Machine-learning estimates for known or invented materials (not first-principles results)

| Formula | Space group | System | Functional | Remark | Result |
|---|---|---|---|---|---|
| Ba₃Lu₄I₅Br₁₃ | R3 | - | ML-r2SCAN+rVV10 | without LO-TO splitting | highest-frequency Γ mode without LO–TO splitting 188 cm⁻¹ |
| (001) KLaHfS₄ surface | Pmma | - | ML-DFT-r2SCAN | - | E_vac − E_VBM 4.2 eV |
| TbZnF₄ | Cm | - | ML-DFT-HSE06 | 4f levels left out | predicted band gap 3.3 eV |
| amorphous Si16Sb52Se32 | - | - | an ML model of a learned potential | - | density (d) 4.9 g/cm³ |
| monolayer SnSe2 on Cr(110) | - | - | ML-r2SCAN+rVV10 with HSE06 band edges | this method failed a lab check | n-type Schottky barrier 0.5 eV |
| Rb₃PrBr₆ | P2₁/c | - | ML-r2SCAN+U | - | formation energy -2.1 eV per atom |
| MgSeO3 | Pnma | Rh on Mg's site | ML-r2SCAN with HSE06 band edges | further charges may be stable | ε(0/1+) − Ev 1.8 eV |
| cubic ZrOS | - | aluminum on the zirconium site | ML-DD-RSH-CAM | further charges may be stable | ε(1−/0) − Ev 0.7 eV |
| NaFeO2 | P63 | (10-10) surface | ML-DFT-r2SCAN | - | E_vac − E_VBM 4.1 eV |
| MgNbIr₂ | I4/mmm | - | ML-DFT-r2SCAN | - | shear modulus 103 GPa |
| InRu–amorphous HfO₂ interface | - | - | ML-DFT-r2SCAN | a learned potential made the glass; this method failed a lab check | effective workfunction Φ_eff 3.9 eV |
| Sm₃ReO₈ | P2₁/c | - | ML-DFT-r2SCAN | 4f levels left out | predicted band gap 2.1 eV |
| ScHf₅Co₆ | Immm | - | ML-DFT-r2SCAN | - | formation energy -0.4 eV per atom |
| CoTiAs2O6 | C2/c | (001) surface | ML-r2SCAN+U | - | surface energy per unit area 0.3 J m⁻² |
| Zn(0001)/bixbyite-structured In₂O₃(110) interface | - | - | ML-r2SCAN+rVV10 with HSE06 band edges | - | n-type Schottky barrier -0.2 eV |
| Sc₂Cr₃O₁₂ | P6₃cm | - | ML-r2SCAN+rVV10 | - | formation energy -2.4 eV per atom |